Estimated by a model fitted to DFT

[estimated r²SCAN+rVV10] Fm-3m Pt(111)/P-6m2 MoP(10-11) interface: work of separation (WoS) = 4.23 J/m2
[estimated r²SCAN+rVV10] Ta-terminated ε-TaN-type TaN(0001) with a Ce(111) overlayer (remark: this method has passed no lab check, and failed one on pairs that react): interfacial cleavage energy = 3.99 J/m2
[estimated r²SCAN+rVV10] P4/nmm LaSF(001)/Fm-3m NaI(100) interface: work of separation (WoS) = 0.22 J/m2
[estimated r²SCAN+rVV10] P-3m1 Ni2In3(10-10)/Pm-3m TbMg(100) interface: work of separation (WoS) = 2.87 J/m2
[estimated r²SCAN+rVV10] P6/mmm ThNi2(0001) on Pm-3m VIr3(111): work of separation (WoS) = 4.59 J/m2
[estimated r²SCAN+rVV10] Pm-3m ThRh3(111)/P-3m1 SnSe2(0001) interface (remark: this method failed a lab check: work of separation): work of separation (WoS) = 2.36 J/m2
[estimated r²SCAN+rVV10] Pm-3m ScAl3(111)/Pm-3m TaIr3(111) interface: work of separation (WoS) = 4.96 J/m2
[estimated r²SCAN+rVV10] Hf(0001) on CoSi2(111) (fluorite structure) (remark: this method has passed no lab check, and failed one on pairs that react): interfacial cleavage energy = 4.18 J/m2